# Surrogate-model predictions for known or invented materials

## melt-quenched amorphous Zr25.7Te3.7Ta2.7Mg1.3O66.7
ML-r2SCAN meta-GGA results
remark: a learned potential made the glass
ε(0): 22.3

## melt-quenched amorphous Ti18.9Ta10.7Ge1.9O68.5
ML-r2SCAN meta-GGA results
remark: a learned potential made the glass
ε(0): 23.4

## amorphous Zn65In21Ga14 oxide
ML-r2SCAN meta-GGA results
remark: a learned potential made the glass
ε(0): 13.2

## a-Ta<sub>0.58</sub>Al<sub>0.42</sub>O<sub>2.08</sub>
ML-r2SCAN meta-GGA results
remark: a learned potential made the glass
ε(0): 13.0

## amorphous K13Sn8As79
ML-r2SCAN meta-GGA results
remark: a learned potential made the glass
ε(0): 18.0

## melt-quenched amorphous Si21.9Al7.8Zn7.4O62.9
ML-r2SCAN meta-GGA results
remark: a learned potential made the glass
ε(0): 5.78

## melt-quenched amorphous Si32Sr2O66
ML-r2SCAN meta-GGA results
remark: a learned potential made the glass
ε(0): 4.49

## amorphous Fe53Ti21Al20Nb6 oxide
ML-r2SCAN meta-GGA results
remark: a learned potential made the glass
ε(0): 17.0

## melt-quenched amorphous zirconium-carbon-nitrogen-hydrogen (22 at.% Zr, 10 at.% C, 31 at.% N and 37 at.% H, 1.886 g/cc)
ML-r2SCAN meta-GGA results
remark: a learned potential made the glass
ε(0): 13.8

## melt-quenched amorphous Si21.5B11.2Al7.2O39.1N21
ML-r2SCAN meta-GGA results
remark: a learned potential made the glass
ε(0): 5.59

## melt-quenched amorphous P17.4Ta11.1O71.4
ML-r2SCAN meta-GGA results
remark: a learned potential made the glass
ε(0): 9.9

## melt-quenched amorphous Hf21.7Ge11.7O66.7
ML-r2SCAN meta-GGA results
remark: a learned potential made the glass
ε(0): 14.3

## amorphous B42Ba30Si28 oxide
ML-r2SCAN meta-GGA results
remark: a learned potential made the glass
ε(0): 7.9

## melt-quenched amorphous germanium-tellurium-sulfur (18 at.% Ge, 27 at.% Te and 55 at.% S)
ML-r2SCAN meta-GGA results
remark: a learned potential made the glass
ε(0): 10.8

## amorphous Sb98Y2 oxide
ML-r2SCAN meta-GGA results
remark: a learned potential made the glass
ε(0): 15.4

## melt-quenched amorphous Ta21.7Nb6.9O71.4
ML-r2SCAN meta-GGA results
remark: a learned potential made the glass
ε(0): 20.4

## melt-quenched amorphous Hf24.9Al4.8Si4.4O65.9
ML-r2SCAN meta-GGA results
remark: a learned potential made the glass
ε(0): 15.2

## amorphous La94Al6 oxide
ML-r2SCAN meta-GGA results
remark: a learned potential made the glass
ε(0): 26.0

## melt-quenched amorphous W17.8Si16.5O24.3N41.4
ML-r2SCAN meta-GGA results
remark: a learned potential made the glass
ε(0): 13.0

## amorphous Nb76Ni24 oxide
ML-r2SCAN meta-GGA results
remark: a learned potential made the glass
ε(0): 21.8

## amorphous In52Si33Bi15 oxide
ML-r2SCAN meta-GGA results
remark: a learned potential made the glass
ε(0): 12.9

## melt-quenched amorphous Hf21.9Al13.4Si5.3O29.7N29.7
ML-r2SCAN meta-GGA results
remark: a learned potential made the glass
ε(0): 17.2

## a-Hf<sub>0.68</sub>Zr<sub>0.19</sub>Ti<sub>0.13</sub>O<sub>x</sub>
ML-r2SCAN meta-GGA results
remark: a learned potential made the glass
ε(0): 21.1

## melt-quenched amorphous Ta22.5Ti4.1Hf3O70.4
ML-r2SCAN meta-GGA results
remark: a learned potential made the glass
ε(0): 19.8

## melt-quenched amorphous SiB0.299 (2.454 g/cc)
ML-r2SCAN meta-GGA results
remark: a learned potential made the glass
ε(0): 20.5

## amorphous Zn59Ag19In16Al6 oxide
ML-r2SCAN meta-GGA results
remark: a learned potential made the glass
ε(0): 13.7

## melt-quenched amorphous Si22.9Ca7.4La6.6O63.1
ML-r2SCAN meta-GGA results
remark: a learned potential made the glass
ε(0): 9.1

## melt-quenched amorphous Sc15.2Hf11Ta8.3O65.5
ML-r2SCAN meta-GGA results
remark: a learned potential made the glass
ε(0): 20.2

## melt-quenched amorphous arsenic-tellurium-selenium (32 at.% As, 19 at.% Te and 49 at.% Se)
ML-r2SCAN meta-GGA results
remark: a learned potential made the glass
ε(0): 15.0

## amorphous Mn60Ba40 oxide
ML-r2SCAN meta-GGA results
remark: a learned potential made the glass
ε(0): 12.9

## melt-quenched amorphous La27.6Sc12.4O60
ML-r2SCAN meta-GGA results
remark: a learned potential made the glass
ε(0): 25.0

## melt-quenched amorphous Sn20.6Mg13.9Zn5.2O60.3
ML-r2SCAN meta-GGA results
remark: a learned potential made the glass
ε(0): 13.5